Rough figures, taken from calculations and perturbed at random.

Applied to the Ge/Si(001) heterojunction with Na incorporated interstitially at the interface (1.69×10¹⁴ cm⁻²), approximate r2SCAN gives the E_seg (from bulk Si) as -0.3 eV.
Using approximate r2SCAN, we find that the (0/+) level relative to the valence band maximum for the N interstitial (N_i) in monoclinic HfO2 (#14) (remark: N_i can rearrange into a lower defect) is about 1.58 eV.
Checked the approximate r2SCAN E_seg (from bulk Si) for O as an interstitial at the interface of Si0.5Ge0.5 on Si(111) (1.95×10¹⁴ per cm²) (remark: the alloy is an ordered stand-in) and got about -0.3 eV.
Evaluating the binding energy for neutral pair from neutral constituents (positive = bound) for a defect pair of a vacancy on the O sublattice and a Zn-on-Al substitution (V_O–Zn_Al) in sapphire (Al2O3) with approximate HSE06 gives 4.18 eV.
For In_Al or In_Ga at the AlAs/GaAs(001) interface (0.78×10¹⁴ cm⁻²), approximate r2SCAN gives the change in band lineup (AlAs minus GaAs) as about 0.0 eV.
As for diffusion of N-site O via N vacancies in WC-type TaN (#187), the activation barrier for 3D migration (upper bound) with approximate r2SCAN comes out at 6.51 eV.
Using approximate r2SCAN, we find that the change in band lineup (InAs minus GaSb) for the InAs/GaSb(001) heterojunction with an interfacial P_Sb defect (1.33×10¹⁴ cm⁻²) is 0.02 eV.
In this work, the binding energy for neutral pair from neutral constituents (positive = bound) for F on O's site next to La on Hf's site in monoclinic HfO2 (P21/c) at the approximate HSE06 level is 5.50 eV.
Approximate r2SCAN with HSE06 band edges predicts the hole Schottky barrier for a Nb3Co electrode on amorphous ZrO2 (remark: a learned potential made the glass; doubtful) to be 3.68 eV.
Approximate HSE06 metastable (2−/−) level relative to the valence band maximum for Ca on Zr's site next to Sr on Zr's site in monoclinic ZrO2 (P21/c) (remark: the host may rearrange around Ca_Zr–Sr_Zr(-2)): about 1.79 eV.
[approximate r2SCAN] The band offset CBM(Ge) − CBM(Si0.25Ge0.75) for the interface of Ge on Si0.25Ge0.75(001) (remark: the alloy is an ordered stand-in) is about 0.10 eV.
The approximate r2SCAN value of the change in band lineup (In0.5Al0.5As minus In0.5Ga0.5As) for the In0.5Al0.5As/In0.5Ga0.5As(001) heterojunction with an interfacial P_As defect (1.44×10¹⁴ cm⁻²) is about 0.0 eV.
For the E(Ga site, 1st atomic layer of In0.5Ga0.5P) − E(main interface site) of Mn_Ga or Mn_In at the In0.5Ga0.5P/GaAs(001) interface (1.56×10¹⁴ cm⁻²), approximate HSE06 yields -0.03 eV.
Method: approximate r2SCAN+rVV10 with HSE06 band edges; property: electron Schottky barrier; structure: the tetragonal zirconia-structured ZrO2(001)/Ga(010) interface; value: 1.27 eV.
The table lists the approximate HSE06 migration energy for two-dimensional diffusion in the (0 0 1) plane for Co migration by the interstitial mechanism in La2O3 (P-3m1, hexagonal, charge +1, unpaired electrons: 2) as about 1.1 eV.
Going by approximate HSE06, the E_seg (from bulk Ge) for arsenic replacing germanium or silicon at the interface of Si0.5Ge0.5 grown on (001)-oriented germanium (1.55×10¹⁴ cm⁻²) (remark: the alloy is an ordered stand-in) should be -0.09 eV.
The approximate r2SCAN with HSE06 band edges data give the hole Schottky barrier for the AuAl2/Si(110) metal-semiconductor junction (remark: this method failed its lab check) as 0.5 eV.
